Learned estimates of DFT results for possibly hypothetical materials (not calculations)

Cu1 Fe1 Se1 Te1 (No. 25) (temperature: 300) was studied in ML-r2SCAN+rVV10, where its mean lattice thermal conductivity with one isotope of each element at 300 K by the Boltzmann equation in r2SCAN equals 6.0 W/(m K).
Br1 Ho1 O1 (No. 216) (at 300 K) was studied in ML-r2SCAN, where its isotopically pure lattice thermal conductivity equals 8.1 W/(m K).
Within ML-r2SCAN+rVV10, Mg1 Sb2 Se4 (No. 193) (at 300 K) is found to have an isotopically pure lattice thermal conductivity of 1.71 W/(m K).
BeP2O6 (P-3m1) was studied in ML-r2SCAN+rVV10, where its mean lattice thermal conductivity with one isotope of each element at 300 K by the Boltzmann equation in r2SCAN equals 15.2 W/(m K).
Cu1 O5 Zr2 (No. 2) was studied in ML-r2SCAN, where its mean lattice thermal conductivity with one isotope of each element at 300 K by the Boltzmann equation in r2SCAN equals 5.3 W/(m K).
As1 Sc3 Se3 (No. 160) (temperature: 300) was studied in ML-r2SCAN+rVV10, where its mean lattice thermal conductivity with one isotope of each element at 300 K by the Boltzmann equation in r2SCAN equals 5.2 W/(m K).
Within ML-r2SCAN+rVV10, Cl9 Rb3 Y2 (No. 167) (at 300 K) is found to have an isotopically pure lattice thermal conductivity of 0.40 W/(m K).
ullmannite-type BiIrTe (at 300 K) was studied in ML-r2SCAN, where its isotopically pure lattice thermal conductivity equals 12.5 W/(m K).
Bi2 Hf4 La4 O17 (No. 4) was studied in ML-r2SCAN, where its mean lattice thermal conductivity with one isotope of each element at 300 K by the Boltzmann equation in r2SCAN equals 1.24 W/(m K).
Within ML-r2SCAN, O28 V4 W3 Y6 (No. 99) is found to have a mean lattice thermal conductivity with one isotope of each element at 300 K by the Boltzmann equation in r2SCAN of 1.90 W/(m K).
Within ML-r2SCAN, As4 Be1 Cd1 Ge2 (No. 82) is found to have a mean lattice thermal conductivity with one isotope of each element at 300 K by the Boltzmann equation in r2SCAN of 14.4 W/(m K).
Within ML-r2SCAN, Ba2AlH7 (C2/c) (at 300 K) is found to have an isotopically pure lattice thermal conductivity of 3.7 W/(m K).